At the ML-DFT (r2SCAN) level, monoclinic Cr₂HfS₄ (space group C2/m) shows a formation energy E_f calculated with spin–orbit coupling (SOC) of -1.21 eV atom⁻¹.
At the ML-r²SCAN and r²SCAN+rVV10 level, triclinic C₁₀H₁₂O₁₄Gd₂ (space group P-1) shows a reflectivity below the band gap of 0.0603.
At the ML-DFT (r2SCAN) level, rhombohedral Cr₄Co₈Al₃Rh (space group R-3m) shows a degree of transport spin polarisation of 88 %.
According to ML-DFT (r2SCAN), orthorhombic Ca₃NiC (space group Cmcm) has an ε2 at 3 eV excluding the intraband (Drude) term of 5.27.
According to ML-r²SCAN+U, monoclinic HMo₃(AlO₃)₄ (space group C2) has a C11 of 406 GPa.
According to ML-DFT (r2SCAN), orthorhombic W₄₂Tc₆Si₁₁ (space group Pmm2) has an atomisation energy per atom of 7.40 eV atom⁻¹.
At the ML-DFT (r2SCAN) level, Zn2TiO4 (space group Fd-3m) shows a h⁺ polaron binding energy of 204 meV.
At the ML-DFT (r2SCAN) level, orthorhombic Mo₂O₃(PO₄)₂ (space group Pnma) shows an electronic polarizability αe of 21.5 Å³ per formula unit.
At the ML-DFT (r2SCAN) level, monoclinic LaMgCu (space group Pm) shows a ρλ figure of merit along the worst transport axis of 27.9 ×10⁻¹⁶ Ω m².
According to ML-DFT (r2SCAN), tetragonal Dy₄SiGeTe₂O₈ (space group P4₂/mnm) (absolute temperature 300 K) has a frequency ω at which the normalized cumulative κL reaches 50% of 47.8 cm^-1.
According to ML-DFT (r2SCAN), monoclinic Ti₁₀V₄Co₂CuPt (space group P2₁/m) has a L* of 78.8.
According to ML-r²SCAN+rVV10, tetragonal BaSiSb₂ (space group I4/mcm) has a lowest plasmon excitation energy of 12.3 eV.
According to ML-r²SCAN+rVV10 shifted to the HSE06 gap, triclinic MnIn₂Te₃S (space group P1) has a direct optical absorption coefficient α at λ = 589 nm of 2.1 per μm.
According to ML-r²SCAN+U+rVV10, triclinic MoSe₆ICl₆ (space group P-1) has a slope of Eg versus pressure of -79 meV/GPa.
At the ML-DFT (r2SCAN) level, orthorhombic Ba₄CaMg₃Ru₃O₁₃ (space group Pma2) shows an ε2 at 0.75 eV excluding the intraband (Drude) term of 1.25.
According to ML-DFT (r2SCAN), monoclinic TcB₃O₈ (space group P2₁) has an electron m* (∥ c) of 9.8 m_e.